{"formula": "ZnCdSe (Zn fraction 0.4375)/Cd0.0625Mg0.9375S0.6875Se0.3125 grown on Si0.03Ge0.97(001)", "xc": "ML-HSE06 + spin-orbit coupling", "remark": "this method failed a lab check", "electron barrier from the first layer into the second [eV]": 0.95}
{"formula": "CdSSe (Se fraction 0.4375)/AlGaSb (Al fraction 0.4375) grown on InAs(001)", "xc": "ML-HSE06 + spin-orbit coupling", "remark": "this method failed a lab check", "electron barrier from the first layer into the second [eV]": 1.06}
{"formula": "GaAlP (Ga fraction 0.8125)/ZnSeTe (Te fraction 0.1875) grown on GaAs(001)", "xc": "ML-HSE06 + spin-orbit coupling", "remark": "this method failed a lab check", "electron barrier from the first layer into the second [eV]": 0.10}
{"formula": "AlGaSb (Al fraction 0.875)/GaSb grown on Al0.125Ga0.875Sb(110)", "xc": "ML-HSE06 + spin-orbit coupling", "remark": "this method failed a lab check", "electron barrier from the first layer into the second [eV]": -0.43}
{"formula": "AlGaSb (Al fraction 0.0625)/AlAs grown on GaSb(001)", "xc": "ML-HSE06 + spin-orbit coupling", "remark": "this method failed a lab check", "electron barrier from the first layer into the second [eV]": -0.21}
{"formula": "GaAsP (P fraction 0.3125)/AlGaP (Al fraction 0.3125) grown on Zn0.1875Mg0.8125S(001)", "xc": "ML-HSE06 + spin-orbit coupling", "remark": "this method failed a lab check", "electron barrier from the first layer into the second [eV]": -0.23}
{"formula": "GaAs/In0.625Al0.375As0.3125P0.6875 grown on GaSb(001)", "xc": "ML-HSE06 + spin-orbit coupling", "remark": "this method failed a lab check", "electron barrier from the first layer into the second [eV]": 0.56}
{"formula": "In0.0625Al0.9375As0.9375Sb0.0625/In0.25Al0.75As0.3125P0.6875 grown on GaAs(001)", "xc": "ML-HSE06 + spin-orbit coupling", "remark": "this method failed a lab check", "electron barrier from the first layer into the second [eV]": -0.09}